Surrogate-model predictions

P42/nmc Nb4O5(100) on P-4m2 AlInP2(112) [zincblende (110)] by ML-r2SCAN+rVV10 (remark: this method failed a lab check: work of separation) -> work of separation 2.29 J/m^2
NiTe2(0001) [P-3m1]/Ca3SiO(110) [Pnma] interface by ML-r2SCAN+rVV10 (remark: this method failed a lab check: work of separation) -> work of separation 1.51 J/m^2